## Li2NiSiTe4 in I-42m
ML-r2SCAN+rVV10 results
effective mass of holes: 0.94 m₀

## ThNiAuGaAl in I4/m
ML-r²SCAN results
ħω_p: 3.66 eV

## Zn4Sn2Ni in I41/amd
ML-r²SCAN results
estimated bandgap energy: 0.00 eV

## SrNiSn$_4$ in Cmcm
ML-r²SCAN results
room-temperature resistivity: 28.4 μΩ cm

## SnTe$_2$(10$\bar{1}$2) in P$\bar{3}$m1
ML-r2SCAN+rVV10 results
electron work function: 5.14 eV

## CeTh$_3$O$_8$(2 2 1) in Pm$\bar{3}$m, from the bulk band edges
ML-r²SCAN results
IP: 6.10 eV

## Sc3WN4 in P2/c, neutral N vacancy, N-rich
ML-r²SCAN results
energy of formation: 3.10 eV

## amorphous Si68Ca20B12 oxynitride with 24% N
ML-r²SCAN results
remark: a learned potential made the glass
low-frequency dielectric constant: 6.80

## cubic Pd(100)/cubic Ca$_3$BiN(110)
ML-r2SCAN+rVV10 with HSE06 band edges results
remark: this method failed a lab check
n-type Schottky barrier: 0.92 eV

## amorphous Si43B37Ni20 oxide
ML-r2SCAN+rVV10 results
remark: a learned potential made the glass
formation energy per atom: -2.64 eV per atom

## MgPd$_4$ZnGa$_2$ in P4/mmm
ML-r²SCAN results
estimated bandgap energy: 0.00 eV

## Li11Ag2GeBS10 in C2/c, Al on Li's site
ML-r2SCAN with HSE06 band edges results
remark: further charges may be stable
acceptor level (0/−) above E$_v$: 2.71 eV

## Ir in Fm$\bar{3}$m, Sn in dilute solid solution
ML-r²SCAN results
solution energy E$_{sol}$ (elemental solute reference): 0.57 eV

## BaSr$_2$Mo$_9$S$_9$(0 0 1) in I$\bar{4}$2m
ML-r²SCAN results
electron work function: 2.75 eV

## Ac2ScGa3O9 in Pm, temperature: 300
ML-r²SCAN results
isotope-pure κ$_{ph}$ at T = 300 K, averaged over directions (BTE, r2SCAN): 4.1 W/m-K

## Ga$_2$GeS in Pna2$_1$
ML-r²SCAN results
static relative permittivity: 15.0

## GaSe monolayer/ZrN(100) interface
ML-r2SCAN+rVV10 with HSE06 band edges results
remark: this method failed a lab check
n-type Schottky barrier: 0.47 eV

## Al$_{0.4375}$Ga$_{0.5625}$As$_{0.75}$P$_{0.25}$/AlGaAs (Al fraction 0.875) grown on GaAs(110)
ML-HSE06 + spin-orbit coupling results
remark: this method failed a lab check
CBM of Al$_{0.875}$Ga$_{0.125}$As relative to Al$_{0.4375}$Ga$_{0.5625}$As$_{0.75}$P$_{0.25}$: -0.15 eV

## double perovskite La$_2$MnNiO$_6$ in P2$_1$/c
ML-HSE results
high-frequency relative permittivity: 5.73

## InAlAs (In fraction 0.1875)/AlAsP (P fraction 0.375) grown on GaAs(001)
ML-HSE06 + spin-orbit coupling results
remark: this method failed a lab check
CBM of AlAs$_{0.625}$P$_{0.375}$ relative to In$_{0.1875}$Al$_{0.8125}$As: -0.23 eV

## Hf$_6$Zr$_{12}$B in R$\bar{3}$m
ML-r²SCAN results
formation energy: -0.01 eV per atom

## M-TbTaO4, chlorine atom occupying an oxygen lattice site
ML-r2SCAN with HSE06 band edges results
remark: further charges may be stable; 4f levels left out
donor level (+/0) above E$_v$: 4.32 eV

## Hf$_3$Sc$_8$Al in I4$_1$/amd
ML-r²SCAN results
ħω_p: 1.89 eV

## cubic NaF(100)/monoclinic As$_2$Te$_3$(001) heterojunction
ML-r2SCAN+rVV10 with HSE06 band edges results
VBM of NaF relative to As$_2$Te$_3$: -3.79 eV

## interface between MgEr and Si(111), with Ba segregation
ML-r2SCAN with HSE06 band edges results
remark: this method failed a lab check; 4f levels left out
n-type Schottky barrier: 0.38 eV

## Nd$_5$Se$_2$S$_2$(01$\bar{1}$5) in R$\bar{3}$m
ML-r²SCAN results
surface energy σ: 0.73 J m-2

## C11H12FBrN4O3 in P1
ML-r2SCAN+rVV10 results
effective mass of electrons: 7.8 m₀

## interface between IrSi and 6H-SiC(000$\bar{1}$)
ML-r2SCAN with HSE06 band edges results
remark: this method failed a lab check
n-type Schottky barrier: 1.35 eV

## BaCa$_2$N$_2$(0 0 1) in Pbcn
ML-r2SCAN+U results
IP: 1.88 eV

## YSb$_3$As$_2$Pd$_9$ in Immm
ML-HSE results
estimated bandgap energy: 0.00 eV

## La3Lu2Al3O12 in Ia-3d
ML-r²SCAN results
ε$_{elec}$ from r2SCAN: 3.72

## Zn$_2$FeNiBi$_2$ in Fmmm
ML-r²SCAN results
estimated bandgap energy: 0.00 eV